ML estimates for possibly hypothetical materials (not calculations):

ML-DFT (r2SCAN) predicts that Nb6RhPt5 (space group No. 71) has an ω_p of 6.11 eV.
ML-r2SCAN+rVV10 predicts that Mg5ZrCoNi2P4 (space group Immm) has an ω_p of 2.57 eV.
ML-DFT (r2SCAN) predicts that MoRhZn6 (space group P-6m2) has an ω_p of 3.78 eV.
ML-r2SCAN+rVV10 gives AgB4SnSe8 (space group No. 160) an ω_p of 1.70 eV.
ML-DFT (r2SCAN) gives Nd4Rh5Au2O17 (space group P-3m1) an ω_p of 0.85 eV.
ML-DFT (r2SCAN) predicts that Sc4Pt (space group I4/m) has an ω_p of 2.38 eV.
ML-r2SCAN+U gives Co3O5F (space group No. 10) an ω_p of 1.44 eV.
ML-r2SCAN, from the Fermi surface gives Ti3Zn3N (space group No. 227) an average Drude plasma frequency of 1.82 eV.